A fitted model's guesses for known or invented materials (not first-principles results).

Calculations on SrYAl6 [Immm] with ML-r²SCAN yield a G-modulus of 42.6 GPa.
Calculations on GePSe [P213] with ML-r²SCAN yield a G-modulus of 15.3 GPa.